Surrogate-model predictions for real and hypothetical materials:

Calculations on CaSnV2O8 (space group C2/m) with ML-r2SCAN yield a static dielectric constant of 9.
Calculations on the (10-11) surface of Sr6BiGa(BO3)6 (space group R-3) (from the bulk band edges) with ML-r2SCAN yield an ionization potential of 6.1 eV.
Calculations on Au(111) on RbHoSe2(10-14), coincidence cell 2 with ML-r2SCAN+rVV10 (remark: this method failed a lab check) yield a work of separation of 0.8 J/m².
Calculations on ZnAlSnInOx glass (Zn:Al:Sn:In = 32:27:22:19) with ML-r2SCAN (remark: a learned potential made the glass) yield a static dielectric constant of 13.
With ML-HSE06, we obtain for Tm2H2SeSO10 (space group P21/c) an electronic permittivity of 2.9.
Calculations on Si-Ti-O-N glass (cation ratio Si:Ti = 78:22, N/(N+O) = 0.77) with ML-r2SCAN+rVV10 (remark: a learned potential made the glass) yield a density of 3.2 g/cm³.
With ML-r2SCAN+rVV10, we obtain for Rb4Au2AsP (space group Amm2) a hole mass of 2.0 m_e.
With ML-r2SCAN, we obtain for Fe in dilute solid solution in fcc palladium a heat of solution from its element of -0.8 eV.
With ML-HSE06, we obtain for cubic pyrochlore calcium pyroniobate an electronic permittivity of 4.7.
With ML-HSE06, we obtain for In2SiS5 (space group C2/m) a predicted band gap of 2.3 eV.
Calculations on AlGa7Ag8Sn16Te32 (space group I-42m) with ML-r2SCAN+rVV10 yield a hole mass of 0.5 m_e.
With ML-r2SCAN, we obtain for Pd13Si2 (space group P-1) a plasma frequency of 3.9 eV.
With ML-r2SCAN+rVV10, we obtain for ML arsenene supported on Ni(111) a unrelaxed work of separation of 1.7 J/m².
With ML-PBEsol, we obtain for CaGeSi4 (space group P-3m1) a bulk modulus of 74 GPa.
With ML-r2SCAN+rVV10 with HSE06 band edges, we obtain for the Zn2SnO4(010) [spinel (110)]/TiO2(100) (P42/mnm) heterojunction a valence offset (film less substrate) of 0.0 eV.
With ML-r2SCAN, we obtain for paired Ga-on-Y and Y-on-Ga antisites in YGa5 (space group Cmmm) (charge: 0) an energy to exchange two nearby atoms of 1.4 eV.
Calculations on CuZr on a-Al2O3, interfacial oxygen 7 nm⁻² with ML-r2SCAN (remark: a learned potential made the glass) yield a unrelaxed work of separation of 3.0 J/m².
With ML-r2SCAN+rVV10, we obtain for P-3m1 Ge2As2Te5(0001) on Cmcm CaSO4(001) (remark: this method failed a lab check) a work of separation of 0.2 J/m².
With ML-r2SCAN+rVV10, we obtain for AgAlSnTe4 (space group I-4) a predicted band gap of 0.8 eV.
With ML-r2SCAN, we obtain for Dy16O23(O2) (space group P1) a formation energy of -3.8 eV/atom.
With ML-r2SCAN, we obtain for the W3Zn2(201) surface (space group P4/mbm) a surface energy of 2.5 J/m2.
With ML-r2SCAN, we obtain for Ca23Ag6Ge6Pt5 (space group P-6m2) a plasma frequency of 1.6 eV.
Calculations on RbPtIn (space group Pnma) with ML-r2SCAN yield a formation energy of -0.4 eV/atom.
With ML-r2SCAN+rVV10, we obtain for a (10-10) slab of GaAs (gallium arsenide) (space group P63mc) (from the bulk band edges) an ionization potential of 5.0 eV.